Neural-network predictions for known or invented materials (not simulated directly).

When Ag₄I₃Cl (P4) is calculated with ML-r²SCAN+rVV10, the electron effective mass is 0.26 m_e.
When Y₃Sc₅O₁₂ (Ia3̄d) is calculated with ML-r2SCAN, the electron effective mass is 1.0 m_e.
When LaMoBO₆ (P2₁) is calculated with ML-r2SCAN, the electron effective mass is 6 m_e.
We ran ML-HSE06 with spin-orbit coupling where it matters, over all directions on Ba4Sc6S13 (Iba2) and found that its electron effective mass is 0.6 m_e.
We ran ML-r2SCAN on BaSr₂OsO₆(O₂) (P2/m) and found that its electron effective mass is 1.7 m_e.
We ran ML-r2SCAN on LiCa₂Ba₂P₃ (P6₃/mmc) and found that its electron effective mass is 0.6 m_e.
We ran ML-r²SCAN+rVV10 on NaTlRa₂Cl₆ (R3) and found that its electron effective mass is 0.9 m_e.
When CH₄BaN₆O₄ (P1̄) is calculated with ML-r²SCAN+rVV10, the electron effective mass is 11 m_e.
We ran ML-r2SCAN on Zn₃Al₂Se₆ (C2) and found that its electron effective mass is 0.19 m_e.
When CaI2As2 (P63/mmc) is calculated with ML-r²SCAN+rVV10, the electron effective mass is 0.3 m_e.
We ran ML-r2SCAN on Mg8Cd3SnS12 (P1) and found that its electron effective mass is 0.4 m_e.
We ran ML-r²SCAN+U on Ni₂CoMoO₆ (Cc) and found that its electron effective mass is 5 m_e.
We ran ML-r2SCAN on TlSmW₂O₈ (C2/c) and found that its electron effective mass is 2.6 m_e.
When Dy2MnTcO6 (P21/c) is calculated with ML-r²SCAN+U, the electron effective mass is 4 m_e.
When CaBeSi2S6 (P1) is calculated with ML-r²SCAN+rVV10, the electron effective mass is 0.9 m_e.
When Cs₃Pb₂(CO₃)₃I (C2/m) is calculated with ML-r2SCAN, the electron effective mass is 1.2 m_e.